{"compound": "orthorhombic HgCuO₂", "space_group": "Cmmm", "system": "T = 300 K", "method": "ML-DFT (r2SCAN)", "median mean free path of heat carriers [nm]": 23.7}
{"compound": "orthorhombic FrTl₃Br₄", "space_group": "Cmmm", "method": "ML-r2SCAN+rVV10", "ΔE(VB1–VB2) [eV]": 0.437}
{"compound": "Ca2Ti3Te4O18", "space_group": "P21/c", "method": "ML-DFT (r2SCAN)", "electron effective mass for density of states calculations [mₑ]": 2.31}
{"compound": "(001)-oriented orthorhombic Na₄MgMoN₄ surface", "space_group": "I222", "method": "ML-DFT (r2SCAN)", "mean in-plane tensile surface stress [N/m]": 0.54}
{"compound": "orthorhombic Ce₆NbCr₃FeBi₃O₂₅", "space_group": "Imma", "method": "ML-r2SCAN+U", "C11 [GPa]": 280}
{"compound": "Pa-3 RuS2(100) on Fm-3m GeTe(111)", "method": "ML-r2SCAN+rVV10 with HSE06 band edges", "band offset CBM(RuS₂) − CBM(GeTe) [eV]": -0.03}
{"compound": "orthorhombic Ni₂HfO₄", "space_group": "Ibam", "method": "ML-r2SCAN+U shifted to the HSE06 gap", "refractive index n (λ → ∞)": 2.06}
{"compound": "cubic NaLaSn₆", "space_group": "Fm3̄m", "method": "ML-DFT (r2SCAN)", "reflectance (λ = 633 nm) [%]": 79.3}
{"compound": "monoclinic AuSbCl₄", "space_group": "P2₁/c", "method": "ML-r2SCAN+rVV10", "predicted smallest direct gap including spin–orbit coupling (SOC) [eV]": 2.17}
{"compound": "hexagonal Ba₃Sr₃Sb₂N₂", "space_group": "P6₃/mmc", "method": "ML-r2SCAN+rVV10", "largest gap in the phonon spectrum [cm⁻¹]": 29}
{"compound": "orthorhombic Ca₂La₂Ag₃Sn₄Pt₃", "space_group": "Immm", "method": "ML-DFT (r2SCAN)", "interband contribution to ε2 at 2 eV": 14.2}
{"compound": "monoclinic C₆H₁₀N₈O₁₂Sr", "space_group": "C2/c", "method": "ML-r2SCAN+rVV10", "bulk modulus (K) [GPa]": 24}
{"compound": "tetragonal Rb₄TlCl₅", "space_group": "I4", "method": "ML-r2SCAN + SOC", "electronic band gap at the r2SCAN+SOC level [eV]": 4.27}
{"compound": "tetragonal Rb₄MnO₅", "space_group": "I4", "method": "ML-DFT (r2SCAN)", "valence-band density-of-states effective mass [mₑ]": 11.7}
{"compound": "glassy Si₀.₇₇Ca₀.₂₃OxNy (N/(N+O) = 0.59)", "method": "ML-r2SCAN+rVV10", "remark": "a learned potential made the glass", "average cation coordination number": 4.49}
{"compound": "orthorhombic CaCuMnTe₃", "space_group": "Cmcm", "method": "ML-r2SCAN+rVV10", "saturation magnetisation μ_0M_s [T]": 0.280}